Compound  Method  Remark  Static relative permittivity
amorphous Ta2O5–Al2O3 (90 mol% Ta2O5, 10 mol% Al2O3)  ML-r²SCAN  a learned potential made the glass  17.0